Estimated by a model fitted to DFT

With ML-predicted HSE06 hybrid DFT, we obtain for the vacancy-Li pair (V(O)–Li(Al)) in α-alumina (remark: shallow levels aren't counted) an ε(2+/+) − E_v of 0.57 eV. Calculations on the Mn-Ge pair (Mn(i)–Ge(In)) in bixbyite indium oxide with surrogate HSE06 hybrid DFT (remark: shallow levels aren't counted) yield an ε(3+/2+) − E_v of 1.62 eV. With ML-estimated HSE06 hybrid DFT, we obtain for the S-C pair (S(O)–C(O)) in polar orthorhombic hafnium oxide (Pca21, No. 29) (remark: shallow levels aren't counted) an ε(2+/+) − E_v of 3.03 eV. With surrogate HSE06 hybrid DFT, we obtain for the Y-P pair (Y(Ge)–P(O)) in rutile germanium dioxide (P42/mnm, No. 136) (remark: shallow levels aren't counted) an ε(-/2-) − E_v of 2.82 eV. Calculations on a complex of an interstitial vanadium atom and an interstitial F atom in hexagonal gallium nitride with ML-predicted HSE06 hybrid DFT (remark: shallow levels aren't counted) yield an ε(2+/+) − E_v of 1.69 eV.